Estimated by a model fitted to DFT

estimated HSE06 gives the Cr interstitial adjacent to substitutional Ni on the Mg site in periclase (MgO) a binding energy for Ni_Mg(0) + Cr_i(+3) → Ni_Mg–Cr_i(+3) of 0.34 eV.